crystal  space group  case  functional  remark  result
Ca5Ga2P6 (calcium gallium phosphide)  Pbam, No. 55  silicon replacing phosphorus (Si_P), under the most favorable growth conditions for the defect  ML-r²SCAN with HSE06 band edges  further charges may be stable  formation energy with Fermi level in mid gap 1.56 eV
a-S0.5Ge0.18Ga0.17Si0.15  -  -  ML-DFT-HSE06  a learned potential made the glass  estimated gap without tail states 2.30 eV